Calculated results with some random noise added

With approximate HSE, we obtain for Hf-site Lu paired with O-site F in monoclinic hafnium oxide (P2$_{1}$/c, monoclinic) a trap level E$_{t}$ − E$_{v}$ (+/0) of 0.18 eV.
Calculations on Zr-site Si paired with O-site N in monoclinic zirconia with approximate HSE yield a trap level E$_{t}$ − E$_{v}$ (3+/2+) of 2.06 eV.